Output of a DFT surrogate for possibly hypothetical materials

* a-Si$_{26}$Sc$_{6.8}$Ta$_{1.4}$O$_{65.8}$: an ML model of a learned potential density 2.62 g/cm³
* a-GaGeAsSe (atomic ratio Ga:Ge:As:Se = 8:20:27:45): an ML model of a learned potential density 4.49 g/cm³
* amorphous Mg53As30Al11Ti6 oxide: an ML model of a learned potential density 3.43 g/cm³
* amorphous Ge33Sb17Se50: an ML model of a learned potential density 4.87 g/cm³
* a-GeAsTe (atomic ratio Ge:As:Te = 17:75:8): an ML model of a learned potential density 4.78 g/cm³
* amorphous Al76Si24 oxide: an ML model of a learned potential density 2.76 g/cm³
* a-Si$_{20.6}$Mg$_{19}$O$_{60.3}$: an ML model of a learned potential density 2.59 g/cm³
* amorphous Ta48Si31La21 oxynitride with 16% N: an ML model of a learned potential density 5.98 g/cm³